Properties predicted by machine learning for materials that may not exist (not first-principles results)

| formula | theory | interface energy [J/m²] |
|---|---|---|
| ScCu₂Ga/β-Ga₂O₃(010) contact | ML-r2SCAN meta-GGA | -0.73 |
| Ti₃Sb/InGaAs₂(110) contact | ML-r2SCAN meta-GGA | -0.07 |
| HfRh3 on β-Ga2O3(-201) | ML-r2SCAN meta-GGA | 0.28 |
| YCu₅/GaN(0001) contact | ML-r2SCAN meta-GGA | 0.85 |
| CuGa₂/SiGe(001) contact | ML-r2SCAN meta-GGA | 0.77 |
| PdGa/Ge(111) contact | ML-r2SCAN meta-GGA | 0.74 |
| TiZn₂/4H-SiC(0001̄) contact | ML-r2SCAN meta-GGA | 1.18 |
| TiGe₂/CdTe(110) contact | ML-r2SCAN meta-GGA | 1.00 |
| AuAl2 on 6H-SiC(000-1) | ML-r2SCAN meta-GGA | 1.95 |
| Ti₃SiC₂/AlSb(110) contact | ML-r2SCAN meta-GGA | -0.13 |
| Cr3Ga on GaN(0001) | ML-r2SCAN meta-GGA | 2.21 |
| Ni₂In/InAs(110) contact | ML-r2SCAN meta-GGA | 0.38 |
| ScPd/GaN(101̄0) contact | ML-r2SCAN meta-GGA | -0.55 |
| V₃Ir/AlGaAs₂(001) contact | ML-r2SCAN meta-GGA | 1.32 |
| TiPt₈/InGaAs₂(001) contact | ML-r2SCAN meta-GGA | 0.32 |
| NiZn/c-BN(110) contact | ML-r2SCAN meta-GGA | 3.70 |
| HfC on BAs(001) | ML-r2SCAN meta-GGA | 1.11 |
| Pd₂Si/N-terminated diamond(111) contact | ML-r2SCAN meta-GGA | 4.86 |
| ScZn on InAs(110) | ML-r2SCAN meta-GGA | -0.75 |
| Ho on InGaAs2(110) | ML-r2SCAN meta-GGA | -3.57 |
| ZrW2 on Ga2AsP(001) | ML-r2SCAN meta-GGA | 0.07 |
| YCu5 on Si(001), with segregated Al | ML-r2SCAN meta-GGA | 0.41 |
| NiP on GaSb(001) | ML-r2SCAN meta-GGA | 0.97 |
| YNi₃/Si(110) contact, with Sc segregation | ML-r2SCAN meta-GGA | -0.74 |